ScTiSbO$_6$ (Pbcn, No. 60); ML-r2SCAN; lattice contribution to the thermal conductivity at 300 K (directional average, single isotope per element, r2SCAN + BTE): 8.7 W/m-K
a-Al$_2$O$_3$-La$_2$O$_3$-Y$_2$O$_3$-SiO$_2$ (11.5 mol% La$_2$O$_3$, 7.7 mol% SiO$_2$ and 5.8 mol% Y$_2$O$_3$, balance Al$_2$O$_3$); an ML model of a learned potential; density ρ: 3.60 g/cm3
Os(0001)/ThO$_2$(111) stack; ML-r2SCAN+rVV10 with HSE06 band edges; E$_c$ − E$_F$ at the interface: 2.70 eV
crystalline Y/Al$_2$O$_3$ interface, with 4.5 interfacial O atoms per nm²; ML-r2SCAN (remark: a learned potential made the glass); work of adhesion W$_{ad}$ for rigid separation: 3.84 J/m^2
a-Te$_{38}$S$_{25}$Ge$_{24}$As$_{13}$; an ML model of a learned potential; density ρ: 4.42 g/cm3
LiScGa$_6$PIr$_3$ (R$\bar{3}$m, No. 166); ML-r2SCAN+rVV10; predicted electronic band gap: 0.00 eV
ordered In$_{0.5}$Ga$_{0.5}$As (P$\bar{4}$m2, No. 115), $\mathrm{O_{As}}$ defect, in the growth limit that most favours this defect; ML-r2SCAN+rVV10 with HSE06 band edges (remark: further charges may be stable); formation energy (E$_F$ = E$_g$/2): 1.72 eV
2L-AlTe; ML-r2SCAN+rVV10 (remark: this method failed a lab check); W$_{sep}$: 0.215 J/m^2
Tl2TeO3 (P21/c), Te on O's site; ML-DD-RSH-CAM (remark: further charges may be stable); ε(+/0) − E$_v$: 1.58 eV
a-Bi$_2$O$_3$-B$_2$O$_3$-HfO$_2$ (molar ratio 46.4:32.1:21.4); ML-r2SCAN (remark: a learned potential made the glass); ε$_s$: 19.0
YSn$_3$/GaN(000$\bar{1}$) Schottky contact; ML-r2SCAN with HSE06 band edges (remark: this method failed a lab check); E$_c$ − E$_F$ at the interface: 0.49 eV
FrCaH$_3$ (francium calcium hydride) (Pm$\bar{3}$m, No. 221); ML-HSE06; electronic contribution to the dielectric constant: 3.35